Surrogate-model predictions

estimated r2SCAN+rVV10 predicts that Pm-3m YbIn(111) on Fm-3m Mg2Sn(111) (remark: this method failed a lab check: work of separation) has a work of separation per unit area of 1.3 J/m².

estimated r2SCAN+rVV10 gives Ta2Ni(110) [I4/mcm] with a chromium aluminum carbide (0001) [P63/mmc] overlayer a work of separation per unit area of 5.7 J/m².

estimated r2SCAN+rVV10 gives C2/m Ti8Se3(20-1) on P63/mmc Be(10-11) a work of separation per unit area of 3.6 J/m².

estimated r2SCAN+rVV10 predicts that potassium niobate (010) [Amm2] with an aluminum arsenide (110) [F-43m] overlayer has a work of separation per unit area of 1.4 J/m².

estimated r2SCAN+rVV10 predicts that Al5C3N(0001) [P63/mmc] with a chromium monoboride (010) [Cmcm] overlayer (remark: this method failed a lab check: work of separation) has a work of separation per unit area of 3.1 J/m².

estimated r2SCAN+rVV10 gives P63/mmc Ti2AlN(10-10) on Cmcm BaZnOS(110) (remark: this method failed a lab check: work of separation) a work of separation per unit area of 1.9 J/m².

estimated r2SCAN+rVV10 predicts that platinum manganese (001) [P4/mmm] with a hafnium disilicide (001) [Cmcm] overlayer has a work of separation per unit area of 3.4 J/m².

estimated r2SCAN+rVV10 gives barium trisulfide (100) [P-421m] with a niobium diantimonide (001) [C2/m] overlayer (remark: this method failed a lab check: work of separation) a work of separation per unit area of 2.3 J/m².

estimated r2SCAN+rVV10 predicts that Cmcm ZrSi(001) on P42/mnm TiO2(101) (remark: this method failed a lab check: work of separation) has a work of separation per unit area of 1.9 J/m².

estimated r2SCAN+rVV10 gives P63/mmc Ta2GaC(0001) on Cmcm ScSi(010) a work of separation per unit area of 3.2 J/m².

estimated r2SCAN+rVV10 gives PtCoO2(0001) [R-3m] with an iron platinum (101) [P4/mmm] overlayer a work of separation per unit area of 4.9 J/m².

estimated r2SCAN+rVV10 predicts that Cu6Sn5(100) [C2/c] with a V6Si5(010) [Ibam] overlayer has a work of separation per unit area of 2.8 J/m².